Predictions of a model fitted to DFT for known or invented materials

When Ca₂AgSbO₆ (P2₁/m, #11) is calculated with ML-r2SCAN, the formation energy per atom including spin-orbit coupling is -1.95 eV/atom.
When a Li-on-Mg substitution in magnesium germanide (Mg₂Ge) (Fm-3m, #225) is calculated with ML-DD-RSH-CAM (remark: further charges may be stable), the (-/0) acceptor level below the conduction band is 0.50 eV.
We ran ML-r2SCAN on gallium selenate (Ga₂(SeO₄)₃) (R-3, #148) and found that its reflectivity below the band gap is 0.070.
When SrNiRuGe₂ (I-4m2, #119) is calculated with ML-r2SCAN, the transverse wave speed cT is 2.79 km s⁻¹.